| Compound | Space group | Case | Functional | Remark | Result |
|---|---|---|---|---|---|
| Nb-Ti-Si-Hf-O glass (cation ratio Nb:Ti:Si:Hf = 56:25:13:6) | - | - | ML-r2SCAN+rVV10 | a learned potential made the glass | volumetric mass density 4.22 g/cc |
| Cd₂PtSr | Pnma | - | ML-r²SCAN | - | predicted bandgap energy 0.00 eV |
| hexagonal NbN(10-10) on tetragonal AgGaS₂(110) | - | - | ML-r2SCAN+rVV10 with HSE06 band edges | this method failed a lab check | electron injection barrier 1.22 eV |
| Ag(001) on a B-terminated HfB₂(0001) substrate | - | - | ML-r2SCAN+rVV10 | this method failed a lab check | W_sep 2.86 J/m^2 |
| SbAlF₆ | R-3 | - | ML-r²SCAN | - | effective hole mass 3.3 m_e |
| Au₃Co | P6₃/mmc | - | ML-r²SCAN | - | ω_p 4.36 eV |
| ZnₓCd₁₋ₓSe (x = 0.5625)/MgS heterostructure on a (001) GaAs substrate | - | - | ML-HSE06 + SOC | this method failed a lab check | barrier height for electrons going from Zn₀.₅₆₂₅Cd₀.₄₃₇₅Se to MgS 1.04 eV |
| (111) HfLa₂O₅ surface | Pnma | - | ML-r²SCAN | - | ionization potential 5.71 eV |
| Sr₂ScO₇H₇ | R-3c | - | ML-r²SCAN | - | effective hole mass 3.8 m_e |
| GaAs/GaAs₀.₇₅P₀.₁₂₅Sb₀.₁₂₅ heterostructure on a (001) GaAs substrate | - | - | ML-HSE06 + SOC | this method failed a lab check | barrier height for electrons going from GaAs to GaAs₀.₇₅P₀.₁₂₅Sb₀.₁₂₅ 0.04 eV |
| Cu4HfS4 | I-42m | - | ML-r2SCAN and r2SCAN+rVV10 | - | static dielectric constant κ 8.9 |
| ZTO glass (Sn:Zn = 55:45) | - | - | ML-r²SCAN | a learned potential made the glass | ε_s 14.6 |
| Si-Al-B-O glass (cation ratio Si:Al:B = 56:39:5) | - | - | ML-r2SCAN+rVV10 | a learned potential made the glass | volumetric mass density 2.43 g/cc |
| Mo₃FeRb₄O₁₂ | Cc | - | ML-r2SCAN+U, with HSE06's ε∞ | - | static dielectric constant κ 7.8 |
| crystalline TiAlC₂/amorphous Al₂O₃ interface | - | - | ML-r²SCAN | a learned potential made the glass | work per unit area to separate the interface without relaxation 3.00 J/m^2 |
| Ca₆K₂Si₄O₁₅ | P2/c | vacancy on the Ca sublattice (VCa), in the growth that favours it most | ML-r2SCAN with HSE06 band edges | further charges may be stable | E_form (E_F at midgap) -0.52 eV |